ML-DFT-r2SCAN predicts that a neutral oxygen vacancy in Sr4TiTa3O12 (strontium titanium tantalum oxide) (Im-3m) (O-rich) has a defect formation energy of 6.73 eV.